{"compound": "interface between Gd₅Si₃ and InGaAs₂ (001)", "method": "ML-r²SCAN with HSE06 band edges", "remark": "this method failed a lab check; 4f levels left out", "electron barrier [eV]": -0.31}
{"compound": "CoGa3 on Ge(001)", "method": "ML-r²SCAN with HSE06 band edges", "remark": "this method failed a lab check", "electron barrier [eV]": 0.55}
{"compound": "interface between Ca₃Au and AlN (0001)", "method": "ML-r²SCAN with HSE06 band edges", "remark": "this method failed a lab check", "electron barrier [eV]": 2.22}
{"compound": "interface between Pd₃P and c-BN (110)", "method": "ML-r²SCAN with HSE06 band edges", "remark": "this method failed a lab check", "electron barrier [eV]": 2.83}
{"compound": "YSn3 on β-Ga2O3(-201)", "method": "ML-r²SCAN with HSE06 band edges", "remark": "this method failed a lab check", "electron barrier [eV]": 0.00}
{"compound": "VNi3 on AlGaN2(0001)", "method": "ML-r²SCAN with HSE06 band edges", "remark": "this method failed a lab check", "electron barrier [eV]": 1.64}
{"compound": "YRh on GaSb(001)", "method": "ML-r²SCAN with HSE06 band edges", "remark": "this method failed a lab check", "electron barrier [eV]": 0.12}
{"compound": "interface between Au₃Cu and c-BN (110)", "method": "ML-r²SCAN with HSE06 band edges", "remark": "this method failed a lab check", "electron barrier [eV]": 2.47}
{"compound": "Er2Pt on Si(001)", "method": "ML-r²SCAN with HSE06 band edges", "remark": "this method failed a lab check; 4f levels left out", "electron barrier [eV]": 0.19}
{"compound": "interface between ErAu and InAlAs₂ (001)", "method": "ML-r²SCAN with HSE06 band edges", "remark": "this method failed a lab check; 4f levels left out", "electron barrier [eV]": 0.22}
{"compound": "interface between PdSb₂ and Si (110), with interfacial Er", "method": "ML-r²SCAN with HSE06 band edges", "remark": "this method failed a lab check; 4f levels left out", "electron barrier [eV]": 0.52}
{"compound": "Nb3Pt on Ga2AsP(001)", "method": "ML-r²SCAN with HSE06 band edges", "remark": "this method failed a lab check", "electron barrier [eV]": 0.96}